Estimates from a network trained on simulations for real and hypothetical materials:

With ML-RPBE, we obtain for the (100) surface plane of gallium indium aluminum oxide GaInAl₂O₆ (space group P2/m) an O adsorption energy (RPBE) of 3.79 eV.

Calculations on the (110) surface plane of Mg₅Ag₄Ga₄ intermetallic (space group I4/m) with an ML model of the study of adsorption in HSE06+D4 (starting from r2SCAN's structures) yield an E_ads of CO (HSE06+D4) of -0.52 eV.

With ML-RPBE, we obtain for the (211) surface of ZnAl4O7 (space group Cm) a H adsorption energy (RPBE) of 0.33 eV.

Calculations on the (101̄) Ge1 Pd5 Si2 Sn1 surface (space group Pm) with ML-RPBE yield a H adsorption energy (RPBE) of -0.31 eV.

Calculations on the (311̄) surface plane of Sc₅BeGa₅Ni₆ intermetallic (space group C2/m) with an ML model of the study of adsorption in HSE06+D4 (starting from r2SCAN's structures) yield an E_ads of COOH (HSE06+D4) of -2.52 eV.

Calculations on the (100) Sc2 Si1 Te5 surface (space group P4/mmm) with an ML model of the study of adsorption in HSE06 (starting from r2SCAN+rVV10's structures) yield a ΔE_ads(CO) at the HSE06 level of -0.48 eV.

With ML-DFT (r2SCAN), we obtain for the (111̄) surface plane of nickel tin germanide Ni₄SnGe₃ (space group P2₁/m) a r²SCAN adsorption energy of H of -0.33 eV.

Calculations on the (130) surface of Au2Ag (space group Cmcm) with an ML model of the study of adsorption in HSE06+D4 (starting from r2SCAN's structures) yield an E_ads of CH₃ (HSE06+D4) of 1.02 eV.

With ML-DFT (r2SCAN), we obtain for the (111) Hf1 Na2 S1 Se2 surface (space group C2/m) a DFT-r2SCAN NH₃ adsorption energy of -1.05 eV.

Calculations on the (111̄) surface plane of Ba₆NiPd₂ intermetallic (space group C2/m) with an ML model of the study of adsorption in HSE06+D4 (starting from r2SCAN+rVV10's structures) yield an E_ads of CO (HSE06+D4) of -1.48 eV.

With ML-RPBE, we obtain for the (001) Ge1 Ni1 Te3 surface (space group Pnma) a H adsorption energy (RPBE) of 0.60 eV.

Calculations on the (110) surface of IrNiGe2 (space group Fm-3m) with an ML model of the study of adsorption in HSE06 (starting from r2SCAN+rVV10's structures) yield a DFT-HSE06 adsorption energy of atomic hydrogen of -0.29 eV.